| compound | symmetry | theory | remark | predicted bandgap [eV] |
|---|---|---|---|---|
| Ga1 N5 Sc2 Zn1 Zr1 | #156 | ML-DFT-HSE06 | - | 2.01 |
| Bi1 O10 Sb3 Sc1 Ti1 | #15 | ML-G0W0 with spin-orbit coupling | - | 3.18 |
| PdSbS | Pbca | ML-DFT-HSE06 | - | 0.46 |
| Cs2 Na2 O4 Ti1 | #2 | ML-DFT-HSE06 | - | 4.89 |
| Bi1 K1 | #19 | ML-DFT-HSE06 | - | 0.74 |
| Li2 O3 Zr1 | #12 | ML-DFT-HSE06 | - | 5.81 |
| O12 Pa2 S24 Sn3 Ta1 V9 | #40 | ML-GW (G0W0@r2SCAN) | - | 2.01 |
| Ca1 Li2 Se4 Si1 | #121 | ML-DFT-HSE06 | - | 2.86 |
| Cu3 Nb1 O4 | #15 | ML-G0W0 with spin-orbit coupling | - | 1.73 |
| Ge2 Mn2 S1 Se5 Sn1 | #19 | ML-DFT-HSE06 | - | 1.95 |
| Ga1 Ge1 N5 Sc2 Sr1 | #188 | ML-DFT-HSE06 | - | 2.02 |
| As2 Mo2 O14 W1 | #1 | ML-DFT-HSE06 | - | 3.23 |
| Cs2 Ho2 O3 Se1 | #156 | ML-DFT-HSE06 | 4f levels left out | 2.91 |
| O2 Sc2 Sr1 Te2 | #62 | ML-DFT-HSE06 | - | 1.89 |
| Au1 Ge1 Se4 Sm3 Y3 | #2 | ML-DFT-HSE06 | 4f levels left out | 0.00 |
| Ga3 H2 Hf10 N5 | #191 | ML-DFT-HSE06 | - | 0.00 |